Properties predicted by machine learning for possibly hypothetical materials (not first-principles results)

With ML-r2SCAN shifted to the HSE06 gap, we obtain for NiZrHfSrO6 (C2, no. 5) a direct-transition absorption coefficient α(589 nm) of 0 per μm.